These calculated values have been blurred a little, so none is exact

monoclinic hafnia, defect pair of a N substitutional on O and an Y substitutional on Hf | approximate hybrid DFT (HSE06) (remark: the host may rearrange around N_O–Y_Hf(+2); the host may rearrange around N_O(+3)) | E_b (N_O³⁺ + Y_Hf⁻ -> (N_O-Y_Hf)²⁺, energy released on pairing) 0.75 eV
wurtzite GaN in P63mc, Be on Ga's site next to Mg on Ga's site | approximate hybrid DFT (HSE06) (remark: the host may rearrange around Be_Ga–Mg_Ga(+1)) | E_b (Be_Ga⁰ + Mg_Ga⁰ + h⁺ -> (Be_Ga-Mg_Ga)⁺, energy released on pairing) 0.66 eV
monoclinic HZO in Pc, no. 7, defect pair of a Mg substitutional on Hf and a Mg substitutional on Hf, an ordered alloy | approximate hybrid DFT (HSE06) (remark: the host may rearrange around Mg_Hf–Mg_Hf(-2)) | E_b (Mg_Hf⁻ + Mg_Hf⁻ -> (Mg_Hf-Mg_Hf)²⁻, energy released on pairing) 1.03 eV
3C-silicon carbide in F-43m, no. 216, defect pair of antisite C on the Si sublattice and a H interstitial defect | approximate hybrid DFT (HSE06) | E_b (neutral defects, energy released on pairing) 2.59 eV
α-quartz silica, defect pair of a Hf substitutional on Si and a F interstitial defect | approximate hybrid DFT (HSE06) (remark: the host may rearrange around Hf_Si–F_i(0); Hf_Si–F_i can rearrange into a lower defect; F_i can rearrange into a lower defect) | E_b (Hf_Si⁰ + F_i⁰ -> (Hf_Si-F_i)⁰, energy released on pairing) 0.2 eV
silicon, defect pair of Zn at a substitutional site and a Ni interstitial defect | approximate hybrid DFT (HSE06) | E_b (neutral defects, energy released on pairing) 1.34 eV
argutite (germania), defect pair of a N substitutional on O and a Si substitutional on Ge | approximate hybrid DFT (HSE06) (remark: N_O–Si_Ge(+5) may not be converged; N_O(+5) can rearrange into a lower defect; N_O(+5) may not be converged; the host may rearrange around N_O(+5)) | E_b (N_O⁵⁺ + Si_Ge⁰ -> (N_O-Si_Ge)⁵⁺, energy released on pairing) 1.6 eV